# Learned estimates of DFT results for possibly hypothetical materials (not calculations)

ML-DFT (r2SCAN) predicts that a solid solution of rhodium in titanium at a temperature of 500 K has a grain boundary segregation free energy of -0.51 eV.
ML-r2SCAN+rVV10 gives Ta(110) on a tungsten carbide-type MoC(10−11) substrate (remark: this method failed a lab check) a work of separation of 4.72 J/m^2.
ML-r2SCAN+rVV10 with HSE06 band edges predicts that cubic ZnS(110) on hexagonal MoTe<sub>2</sub>(0001) has a barrier height for holes going from the film to the substrate of -1.56 eV.
ML-DFT (r2SCAN) gives amorphous In<sub>19</sub>Ge<sub>29</sub>Se<sub>52</sub> (at.%) (remark: a learned potential made the glass) a static k value of 19.8.
ML-r2SCAN+D3 gives amorphous Ga<sub>15</sub>Al<sub>10</sub>Sb<sub>8</sub>S<sub>67</sub> (at.%) (remark: a learned potential made the glass) a per-atom formation energy of -0.53 eV/atom.
ML-hybrid DFT (HSE06) predicts that HfO<sub>6</sub>PdSr<sub>2</sub> (No. 225) has an electronic dielectric constant of 5.11.
ML-r2SCAN+rVV10 with HSE06 band edges gives the O<sub>Sb</sub> defect in AlGaSb<sub>2</sub> (No. 115) (at the defect's most favorable μ limit) (remark: further charges may be stable) an E<sub>form</sub> (E<sub>F</sub> at midgap) of 3.32 eV.
ML-r2SCAN+rVV10 predicts that Br<sub>31</sub>Ga<sub>7</sub>Rb<sub>4</sub>Tl<sub>5</sub> (No. 161) has a conduction-band effective mass of 11.2 m_0.